To the reader: each result here is what a machine-learned model estimates the named functional would give, not a calculation or measurement. Some random noise has been added.

As for a complex of O-site Bi and the Mn interstitial in hafnon (HfSiO4), the pair binding energy for neutral defects (positive if bound) with ML-HSE06 comes out at 3.6 eV.
According to ML-HSE06, the binding energy Eb (isolated defects minus complex) for neutral defects for the nickel-silver pair (Ni_i–Ag_i) in GaN (gallium mononitride) equals 2.0 eV.
The Eb for neutral defects (energy cost of separating the pair) obtained with ML-HSE06 for interstitial Cu next to interstitial Zn in HfZrO4 (Pc, an ordered alloy) is 0.3 eV.
Evaluating the E_bind (positive if bound) for neutral pair from neutral constituents for interstitial Al next to interstitial Na in h-BN (P63/mmc) with ML-HSE06 gives about 2.0 eV.
With the ML-HSE06 functional, the binding energy of the complex for neutral defects (positive means attraction) for Si at the Se position paired with Ge at the W position in 2H-Se2W works out to about 1.1 eV.
The ML-HSE06 functional places the binding energy (positive if they attract) (between neutral defects) for a substitutional Pd impurity at the Mg site next to a substitutional Be impurity at the Mg site in MgO at 1.4 eV.
For a system consisting of Ag replacing Ge adjacent to Bi replacing O in α-quartz GeO2, the ML-HSE06 binding energy (positive if they attract) (between neutral defects) is 5.3 eV.
